Values estimated by a neural network:

According to ML-hybrid DFT (HSE06), Te_P in cubic ordered Ga0.75Al0.25P (P-43m) (remark: further charges may be stable) has a transition level above valence band (+1/0) of 2.3 eV.
According to ML-r2SCAN with HSE06 band edges, V_Cd in orthorhombic As2Ca2Cd (Cmc2_1) (remark: further charges may be stable) has a transition level above valence band (+1/0) of 0.1 eV.
At the ML-hybrid DFT (HSE06) level, V_Te in triclinic SSnTe (P1) (remark: further charges may be stable) shows a transition level above valence band (+1/0) of 0.3 eV.
According to ML-r2SCAN with HSE06 band edges, H_i in cubic ordered Mg0.25Cd0.75O (P-43m) (remark: further charges may be stable) has a transition level above valence band (+1/0) of 1.8 eV.
According to ML-DD-RSH-CAM, V_O in orthorhombic Cu2MgO4 (Cmcm) (remark: further charges may be stable) has a transition level above valence band (+1/0) of 1.4 eV.
According to ML-DD-RSH-CAM, V_Ce in tetragonal CeF8Na2Sr (I-4m2) (remark: further charges may be stable) has a transition level above valence band (+1/0) of 3.1 eV.
At the ML-r2SCAN with HSE06 band edges level, F_O in monoclinic Mg2O7V2 (P2_1/c) (remark: further charges may be stable) shows a transition level above valence band (+1/0) of 2.7 eV.
At the ML-r2SCAN with HSE06 band edges level, H_i in cubic N4Zr3 (I-43d) (remark: further charges may be stable) shows a transition level above valence band (+1/0) of 1.6 eV.
According to ML-r2SCAN+rVV10 with HSE06 band edges, Dy on Ag's site in BaDyAgSe3 (Cmcm) (remark: further charges may be stable; 4f levels left out) has a transition level above valence band (+1/0) of 2.0 eV.
At the ML-DD-RSH-CAM level, V_F in trigonal F6IrLiSr (P312) (remark: further charges may be stable) shows a transition level above valence band (+1/0) of 3.5 eV.
According to ML-hybrid DFT (HSE06), Nb_Ta in cubic BaCeKO6Ta (F-43m) (remark: further charges may be stable) has a transition level above valence band (+1/0) of 0.6 eV.
At the ML-DD-RSH-CAM level, V_N in tetragonal Ga2N4SiZn (I-42m) (remark: further charges may be stable) shows a transition level above valence band (+1/0) of 3.8 eV.
At the ML-DD-RSH-CAM level, V_Se in monoclinic AuCsSe3Sn (C2/m) (remark: further charges may be stable) shows a transition level above valence band (+1/0) of 0.7 eV.
According to ML-r2SCAN with HSE06 band edges, Sr on Ca's site in Ca2ZrTiSi2O10 (P-1) (remark: further charges may be stable) has a transition level above valence band (+1/0) of 1.2 eV.
At the ML-hybrid DFT (HSE06) level, C_N in rhombohedral N3ScW (R3c) (remark: further charges may be stable) shows a transition level above valence band (+1/0) of 1.0 eV.
According to ML-r2SCAN+rVV10 with HSE06 band edges, Sn_In in monoclinic Al2InSb3 (Cc) (remark: further charges may be stable) has a transition level above valence band (+1/0) of 1.3 eV.
At the ML-hybrid DFT (HSE06) level, interstitial O in HgIn2O4 (Fd-3m) (remark: further charges may be stable) shows a transition level above valence band (+1/0) of 1.0 eV.
At the ML-hybrid DFT (HSE06) level, Sn_In in rhombohedral In6O12Te (R-3) (remark: further charges may be stable) shows a transition level above valence band (+1/0) of 2.9 eV.
At the ML-hybrid DFT (HSE06) level, Zr_Er in trigonal Er2O2S (P-3m1) (remark: further charges may be stable; 4f levels left out) shows a transition level above valence band (+1/0) of 3.6 eV.
At the ML-DD-RSH-CAM level, V_O in monoclinic GdO2Rb (C2/c) (remark: further charges may be stable) shows a transition level above valence band (+1/0) of 5.1 eV.
According to ML-hybrid DFT (HSE06), Zr on Ti's site in Y2TiS5 (Pnma) (remark: further charges may be stable) has a transition level above valence band (+1/0) of 0.0 eV.
At the ML-DD-RSH-CAM level, F vacancy in MgAlF5 (P212121) (remark: further charges may be stable) shows a transition level above valence band (+1/0) of 9.0 eV.
According to ML-hybrid DFT (HSE06), V_Er in rhombohedral ErO14P5 (R3) (remark: further charges may be stable; 4f levels left out) has a transition level above valence band (+1/0) of 1.1 eV.
According to ML-hybrid DFT (HSE06), Br on Se's site in HfSe3 (P21/m) (remark: further charges may be stable) has a transition level above valence band (+1/0) of 0.9 eV.